Surrogate-model predictions

ML-estimated r2SCAN+rVV10 predicts that the AgMg(110)/RuB₂(110) (ruthenium diboride structure) interface (remark: this method has passed no lab check, and failed one on pairs that react) has a separation work of 2.75 J m⁻².
ML-estimated r2SCAN+rVV10 predicts that hexagonal Ta₂GaC(0001) grown on orthorhombic Pd₇Se₄(110) has an ideal work of separation (W_sep) of 4.17 J m⁻².
ML-estimated r2SCAN+rVV10 predicts that orthorhombic Na₂S₅(001) grown on orthorhombic MoO₃(100) has an ideal work of separation (W_sep) of 0.53 J m⁻².
ML-estimated r2SCAN+rVV10 predicts that tetragonal TaRu(111) grown on cubic BeTe(110) (remark: this method failed a lab check: work of separation) has an ideal work of separation (W_sep) of 2.14 J m⁻².
ML-estimated r2SCAN+rVV10 predicts that Nb(110) on Si2N2O(110) (sinoite structure) (remark: this method failed its lab check) has a separation work of 2.56 J m⁻².
ML-estimated r2SCAN+rVV10 predicts that orthorhombic IrGe(001) grown on rhombohedral Ba₃P₂O₈(011̄5) (remark: this method failed a lab check: work of separation) has an ideal work of separation (W_sep) of 0.84 J m⁻².
ML-estimated r2SCAN+rVV10 predicts that cubic PtAl(100) grown on cubic TmAu(100) has an ideal work of separation (W_sep) of 3.43 J m⁻².
ML-estimated r2SCAN+rVV10 predicts that cubic ZnSe(100) grown on cubic MgO(100) has an ideal work of separation (W_sep) of 0.67 J m⁻².
ML-estimated r2SCAN+rVV10 predicts that hexagonal NbGe₂(101̄0) grown on monoclinic Ta₂Se₃(101̄) has an ideal work of separation (W_sep) of 1.33 J m⁻².
ML-estimated r2SCAN+rVV10 gives trigonal CaMg₂As₂(0001) grown on cubic BaF₂(111) an ideal work of separation (W_sep) of 1.2 J m⁻².
ML-estimated r2SCAN+rVV10 gives orthorhombic ScGe(010) grown on cubic CdF₂(111) (remark: this method failed a lab check: work of separation) an ideal work of separation (W_sep) of 1.38 J m⁻².
ML-estimated r2SCAN+rVV10 predicts that orthorhombic GeSe(100) grown on cubic CdF₂(111) has an ideal work of separation (W_sep) of 0.42 J m⁻².
ML-estimated r2SCAN+rVV10 predicts that cubic AcH₂(111) grown on hexagonal Ru₇B₃(0001) has an ideal work of separation (W_sep) of 3.11 J m⁻².
ML-estimated r2SCAN+rVV10 predicts that hexagonal MgB₂(101̄0) grown on cubic LiI(100) (remark: this method failed a lab check: work of separation) has an ideal work of separation (W_sep) of 0.63 J m⁻².
ML-estimated r2SCAN+rVV10 gives the Cu₃Au(111)/W-terminated WC(0001) (tungsten carbide structure) interface (remark: this method has passed no lab check, and failed one on pairs that react) a separation work of 3.96 J m⁻².
ML-estimated r2SCAN+rVV10 gives hexagonal Ti₂InN(0001) grown on cubic LaNi₂(111) an ideal work of separation (W_sep) of 3.07 J m⁻².
ML-estimated r2SCAN+rVV10 gives C2/c LaNbO4(010) on I41/amd ZrSiO4(110) an ideal work of separation (W_sep) of 0.7 J m⁻².
ML-estimated r2SCAN+rVV10 gives cubic MgAu(111) grown on rhombohedral PtTe(0001) an ideal work of separation (W_sep) of 1.06 J m⁻².
ML-estimated r2SCAN+rVV10 gives Fm-3m Cu(100) on F-43m ErAuSn(110) (remark: this method failed a lab check: work of separation) an ideal work of separation (W_sep) of 2.55 J m⁻².
ML-estimated r2SCAN+rVV10 predicts that tetragonal Co₂B(110) grown on monoclinic Ta₂O₅(110) (remark: this method failed a lab check: work of separation) has an ideal work of separation (W_sep) of 1.67 J m⁻².
ML-estimated r2SCAN+rVV10 predicts that hexagonal Pt₂Si₃(0001) grown on rhombohedral Ba₃Nb₂O₈(0001) (remark: this method failed a lab check: work of separation) has an ideal work of separation (W_sep) of 0.47 J m⁻².
ML-estimated r2SCAN+rVV10 predicts that rhombohedral B₆As(101̄1) grown on cubic Ar(110) has an ideal work of separation (W_sep) of 0.21 J m⁻².
ML-estimated r2SCAN+rVV10 predicts that cubic TiRe(110) grown on cubic ThNiSn(110) (remark: this method failed a lab check: work of separation) has an ideal work of separation (W_sep) of 3.37 J m⁻².
ML-estimated r2SCAN+rVV10 gives cubic La(110) grown on rhombohedral RbTmO₂(0001) (remark: this method failed a lab check: work of separation) an ideal work of separation (W_sep) of 0.27 J m⁻².